Rough figures, taken from calculations and perturbed at random.

As for the In0.5Al0.5As/InAs0.375P0.625 interface, strained to InP (001), the band offset VBM(In0.5Al0.5As) − VBM(InAs0.375P0.625) with approximate HSE06 with spin–orbit coupling comes out at -0.14 eV.
Using approximate HSE06 with spin–orbit coupling, we find that the band offset CBM(Hg0.4375Mg0.5625Te) − CBM(Cd0.3125Mg0.6875Te) for the Cd0.3125Mg0.6875Te/Hg0.4375Mg0.5625Te interface, strained to CdTe (001) is about -0.67 eV.
In approximate r²SCAN+rVV10 with HSE06 band edges, the band offset VBM(WSeTe) − VBM(HfSeS) associated with 1L-HfSeS/1L-WSeTe (remark: unreliable, as it has next to no gap; this method failed a lab check: barrier for holes) is 1.5 eV.
If approximate r²SCAN+rVV10 with HSE06 band edges is used for Fd-3m C(100) on Pnna GeAsSe(001), the resulting band offset CBM(C) − CBM(GeAsSe) is 3.19 eV.
The approximate r2SCAN prediction for the impurity-vacancy binding energy (positive for attraction) of migration of the Ge_Au–V_Au pair in fcc gold (#225) is 0.2 eV.
For Fm-3m Rb2Se(110) on P-4m2 AlInAs2(112) [zincblende (110)], approximate r²SCAN+rVV10 with HSE06 band edges gives the band offset VBM(Rb2Se) − VBM(AlInAs2) as -2.0 eV.
The entry for Si on Zr's site next to Si on Zr's site in monoclinic ZrO2 (P21/c) records the approximate HSE06 transition level ε(+/0) measured from the VBM as about 0.26 eV.
Evaluating the Eb (neutral defects, positive means attraction) for the vacancy–vacancy complex (VTe–VTe) in zinc-blende cadmium(II) telluride (#216) with approximate HSE06 gives about 0.45 eV.
